A fitted model's guesses (not calculations).

We ran ML-HSE06 + SOC on the junction between Al0.125Ga0.875As0.5P0.5 and AlAs0.8125P0.1875, (001) orientation, at the in-plane lattice constant of GaP (remark: this method failed a lab check) and found that its conduction band offset Ec(AlAs0.8125P0.1875) − Ec(Al0.125Ga0.875As0.5P0.5) is -0.50 eV.
When a-(Al2O3)0.389(ZrO2)0.5(CaO)0.111 is calculated with ML-r²SCAN+rVV10 (remark: a learned potential made the glass), the formation energy is -3.41 eV/atom.
We ran ML-r²SCAN+rVV10 on the (102) surface of LaPd2VO6 (P42/mcm) and found that its surface energy γ is 1.18 J/m².
When the (011) surface of CdZnCl4 (P21/c) is calculated with ML-DFT-r2SCAN, the surface energy γ is 0.13 J/m².